Learned estimates of DFT results for possibly hypothetical materials

crystal	space group	system	method	remark	result
amorphous Te₀.₅₁Al₀.₄₉Ox	-	-	ML-r2SCAN	a learned potential made the glass	static dielectric constant 13
FePt on top of AlGaN₂(0001)	-	-	ML-r²SCAN with HSE06 band edges	this method failed a lab check	electron barrier 2.3 eV
FePbP₂O₇	P2₁/c	-	ML-r²SCAN+U, with HSE06's ε∞	-	static dielectric constant 13
Cu₂GeO₃	Cmc2₁	temperature: 300	ML-r2SCAN	-	mean lattice thermal conductivity with one isotope of each element at 300 K by the Boltzmann equation in r2SCAN 2.2 W/(m K)
BaLi₂GeSeS₃	Cm	-	ML-r2SCAN	-	electronic permittivity by r2SCAN 4.6
AmAlSrO₄	I4mm	-	ML-r²SCANh	-	static dielectric constant 19
GaIn₂Hf	I4/mmm	-	ML-r2SCAN	-	plasma frequency 5.2 eV
Cd₃TeSe₂	P3m1	(10-12)-oriented surface	ML-r²SCAN+rVV10	-	ionization energy 5.7 eV
amorphous Si-Ta-O-N (cation ratio Si:Ta = 88:12, N/(N+O) = 0.19)	-	-	ML-r²SCAN+rVV10	a learned potential made the glass	Young's modulus 93 GPa
Al₂MnW	P4mm	(101)-oriented surface	ML-RPBE	-	adsorption energy of S by RPBE -2.2 eV
Co₃Ni gate electrode on a-HfO₂, with 4.5 interfacial O atoms per nm²	-	-	ML-r2SCAN	a learned potential made the glass; this method failed a lab check	effective work function 5.0 eV
BaZn(CO3)F2	Cc	-	ML-r2SCAN	-	mean electron effective mass 0.6 m_e
amorphous Ge-In-O-N (cation ratio Ge:In = 66:34, N/(N+O) = 0.16)	-	-	ML-r²SCAN with HSE06's shift	a learned potential made the glass; this method failed a lab check	estimated Tauc gap 2.9 eV
TaN(10-10) (P-6m2)/Bi₂Te₂S(0001) (R-3m)	-	-	ML-r²SCAN+rVV10	this method failed a lab check	work of separation 0.3 J/m²
SnO2	P42/mnm	Ni on Sn's site	ML-r2SCAN	further charges may be stable	transition level above valence band (0/-1) 1.7 eV
Ti₃C	Pnma	-	ML-r2SCAN	-	estimated band gap 0.0 eV
K3LiBr4	R-3c	-	ML-r²SCAN+rVV10	-	shear modulus 9 GPa
R-3m PtCoO2(01-12) on P-3m1 SnS2(0001)	-	-	ML-r²SCAN+rVV10	this method failed a lab check	work of separation 0.6 J/m²
amorphous Sn–Nb–Te–Se (31 at.% Sn, 4 at.% Nb, 36 at.% Te and 29 at.% Se)	-	-	ML-r²SCAN+rVV10	a learned potential made the glass	Young's modulus 23 GPa
VFe₂P	Fm-3m	-	ML-r2SCAN	-	formation energy -0.3 eV/atom
Al₃Sc(111)/Zr-terminated orthorhombic perovskite-type SrZrO₃(101) interface	-	-	ML-r²SCAN+rVV10	this method failed a lab check	work of separation 1.3 J/m²
Ir(001)/rock salt-type LiCl(001) interface	-	-	ML-r²SCAN+rVV10 with HSE06 band edges	-	electron barrier 4.2 eV
C₁₃H₇Cl₃O₃	R3	-	ML-r²SCAN+rVV10	-	hole mass 9 m_e
Hf2Rh5Pt	Pbam	-	ML-r2SCAN	-	shear modulus 127 GPa
CuBiCsCl₆	C2	-	ML-r²SCAN+rVV10	-	estimated band gap 1.0 eV
Sr₄Ba₅	I4/mmm	(107)-oriented surface	ML-r2SCAN	-	surface energy 0.3 J/m2
RhGeSe2	Cc	-	ML-r2SCAN	-	shear modulus 44 GPa
largely disordered AlCu on amorphous HfO2	-	-	ML-r2SCAN	a learned potential made the glass; this method failed a lab check	effective work function 3.6 eV
Ag(Bi) alloy at 700 K	-	-	ML-r2SCAN	-	free energy of segregation to grain boundaries -0.3 eV
ScNbO4	Pnc2	interstitial Nb	ML-HSE06	further charges may be stable	transition level above valence band (0/-1) 4.3 eV
interface of AlAs₁₋ₓPₓ (x = 0.75) with In₀.₂₅Ga₀.₇₅As₀.₅Sb₀.₅, coherently strained to (001)-oriented GaSb	-	-	ML-HSE06 + spin-orbit coupling	this method failed a lab check	hole barrier from the first layer into the second -0.7 eV
Cu7S4	P21212	(001) surface	an ML model of the study of adsorption in HSE06 (starting from r²SCAN's structures)	-	adsorption energy of O by HSE06 2.1 eV